ML-HSE06 hybrid DFT gives the Rb2BeSe2 (010) surface (Ibam, orthorhombic) (from the bulk band edges) an ionization potential (IP) of 3.71 eV.
ML-HSE06 hybrid DFT predicts that the (11-20) surface of TlCrF6 (R-3) (from the bulk band edges) has an ionization potential (IP) of 9.97 eV.
ML-r2SCAN meta-GGA gives the Zr2Co2InSb (101) surface (I-42d, tetragonal) (from the bulk band edges) an ionization potential (IP) of 4.25 eV.
ML-HSE06 hybrid DFT predicts that the (001) surface of Mg3BeSe4 (I-42m) (from the bulk band edges) has an ionization potential (IP) of 7.07 eV.